ScAl4Ga9Se15 (I212121), at 300 K; ML-r2SCAN+rVV10; k_L (no isotope scattering): 3.00 W/(m K)
CeVO4 (I41/amd), at 300 K; ML-r2SCAN+U; k_L (no isotope scattering): 7.5 W/(m K)
InSc3O6 (I4_1/amd, tetragonal), temperature: 300; ML-r²SCAN; average lattice thermal conductivity κ_L at 300 K without isotope scattering (Boltzmann transport equation, r2SCAN): 10.2 W/(m K)
Tb2Nd4Y2HoO12 (P1), at 300 K; ML-r²SCAN; k_L (no isotope scattering): 4.8 W/(m K)
BaY2MnO5 (I4/mcm), at 300 K; ML-r²SCAN; k_L (no isotope scattering): 2.73 W/(m K)
ErBO3 (R-3c, rhombohedral), at T = 300 K; ML-r²SCAN; k_L (no isotope scattering): 7.2 W/(m K)
Ba3SiP2N4 (P2_1/c, monoclinic); ML-r²SCAN; average lattice thermal conductivity κ_L at 300 K without isotope scattering (Boltzmann transport equation, r2SCAN): 1.44 W/(m K)
ordered Ga0.2Al0.8N (I-4, tetragonal), at T = 300 K; ML-r²SCAN; k_L (no isotope scattering): 117 W/(m K)
Sn2Zn2Ta2Mg3O12 (R-3m, rhombohedral), at T = 300 K; ML-r²SCAN; k_L (no isotope scattering): 2.71 W/(m K)
Li2TlLaO4 (I-42m), at 300 K; ML-r²SCAN; k_L (no isotope scattering): 3.8 W/(m K)
SnFeW (F-43m, cubic), at T = 300 K; ML-r²SCAN; k_L (no isotope scattering): 22.2 W/(m K)
SrAgSe2O6 (C2/c, monoclinic), at T = 300 K; ML-r²SCAN; k_L (no isotope scattering): 2.06 W/(m K)
SrV2O6 (Pnma), temperature: 300; ML-r²SCAN; average lattice thermal conductivity κ_L at 300 K without isotope scattering (Boltzmann transport equation, r2SCAN): 3.6 W/(m K)
Bi3TbTe6 (R3m, rhombohedral); ML-r2SCAN+rVV10; average lattice thermal conductivity κ_L at 300 K without isotope scattering (Boltzmann transport equation, r2SCAN): 1.45 W/(m K)
Pt3Ta2S8 (Pbam, orthorhombic), at T = 300 K; ML-r²SCAN; k_L (no isotope scattering): 16.1 W/(m K)
VCs3CO8 (Cm, monoclinic), at T = 300 K; ML-r²SCAN; k_L (no isotope scattering): 0.59 W/(m K)